These calculated values have been blurred a little, so none is exact

Within approximate HSE06, the nearest-neighbour configuration of Y occupying one Zr site and Nb occupying one Zr site in m-ZrO2 is found to have a -1/-2 thermodynamic level below the CBM of 0.08 eV.
A nearest-neighbor pair of a Si_B substitution and a Si atom occupying a B site in h-BN was studied in approximate HSE06, where its E_C − ε(+2/+1) equals 2.53 eV.